These calculated values have been blurred a little, so none is exact.

Method: approximate HSE06; property: site-energy difference ΔE (In$_{0.5}$Al$_{0.5}$P interior − In$_{0.5}$Ga$_{0.5}$P interior); structure: an interfacial Si impurity occupying the Al, Ga or In site in the In$_{0.5}$Al$_{0.5}$P-on-In$_{0.5}$Ga$_{0.5}$P(001) heterostructure (1.55×10¹⁴ per cm²); value: 0.1 eV.
Question: For a substitutional In impurity (Al or Ga site) at the Al$_{0.25}$Ga$_{0.75}$As/GaAs(001) interface (1.56×10¹⁴ per cm²), what is the site-energy difference ΔE (Al$_{0.25}$Ga$_{0.75}$As interior − GaAs interior) in approximate HSE06? Answer: 0.01 eV.
The impurity energy in bulk Si$_{0.75}$Ge$_{0.25}$ relative to bulk silicon that approximate r2SCAN assigns to an interstitial Cl atom at the Si$_{0.75}$Ge$_{0.25}$-on-Si(110) interface (1.19×10¹⁴ per cm²) (remark: the alloy is an ordered stand-in) is about 0.05 eV.
What does approximate HSE06 give for the site-energy difference ΔE (In$_{0.5}$Ga$_{0.5}$P interior − GaAs interior) of B in place of Ga or In at the interface of In0.5Ga0.5P on GaAs(001) (1.56×10¹⁴ per cm²)? -0.09 eV.
The approximate HSE06 result for the site-energy difference ΔE (In$_{0.5}$Ga$_{0.5}$P interior − GaAs interior) of a substitutional C impurity (As or P site) at the In$_{0.5}$Ga$_{0.5}$P/GaAs(001) interface (1.56×10¹⁴ per cm²) is 0.32 eV.
With approximate HSE06, the site-energy difference ΔE (Al$_{0.5}$Ga$_{0.5}$As interior − GaAs interior) for a substitutional Be impurity (Al or Ga site) at the Al$_{0.5}$Ga$_{0.5}$As/GaAs(001) interface (1.56×10¹⁴ per cm²) is about 0.15 eV.
Question: For O replacing As at the interface between Al$_{0.25}$Ga$_{0.75}$As and the GaAs(001) substrate (1.56×10¹⁴ per cm²), what is the site-energy difference ΔE (Al$_{0.25}$Ga$_{0.75}$As interior − GaAs interior) in approximate HSE06? Answer: -0.64 eV.
Density functional theory with approximate HSE06 puts the site-energy difference ΔE (In$_{0.25}$Ga$_{0.75}$N interior − GaN interior) for P in place of N at the interface of In0.25Ga0.75N on GaN(0001) (2.85×10¹⁴ per cm²) at -0.36 eV.
Evaluating the site-energy difference ΔE (In$_{0.5}$Ga$_{0.5}$As interior − InP interior) for Al in place of Ga or In at the interface of In0.5Ga0.5As on InP(001) (1.43×10¹⁴ per cm²) with approximate r2SCAN gives about 0.2 eV.
As for Si in place of Al or Ga at the interface of AlN on GaN(0001) (2.85×10¹⁴ per cm²), the site-energy difference ΔE (AlN interior − GaN interior) with approximate HSE06 comes out at 0.75 eV.
[approximate r2SCAN] The site-energy difference ΔE (In$_{0.5}$Al$_{0.5}$As interior − InP interior) for a substitutional Sn impurity (Al or In site) at the In$_{0.5}$Al$_{0.5}$As/InP(001) interface (1.43×10¹⁴ per cm²) is -0.07 eV.
In approximate HSE06, the site-energy difference ΔE (In$_{0.25}$Ga$_{0.75}$N interior − GaN interior) associated with O replacing N at the interface between In$_{0.25}$Ga$_{0.75}$N and the GaN(0001) substrate (2.85×10¹⁴ per cm²) is about -0.5 eV.
With exchange and correlation described by approximate HSE06, the site-energy difference ΔE (In$_{0.25}$Ga$_{0.75}$N interior − GaN interior) for Mg in place of Ga or In at the interface of In0.25Ga0.75N on GaN(0001) (2.85×10¹⁴ per cm²) is about -0.1 eV.
Note on Cd in place of Ga or In at the interface of In0.25Ga0.75N on GaN(0001) (2.85×10¹⁴ per cm²) (remark: a nearly equal site gives another shift): site-energy difference ΔE (In$_{0.25}$Ga$_{0.75}$N interior − GaN interior) with approximate HSE06 is -0.3 eV.
For Br as an interstitial at the interface of Si0.5Ge0.5 on Si(110) (1.19×10¹⁴ per cm²) (remark: another sort of site lies lower; the alloy is an ordered stand-in), the approximate r2SCAN impurity energy in bulk Si$_{0.5}$Ge$_{0.5}$ relative to bulk silicon is -0.23 eV.
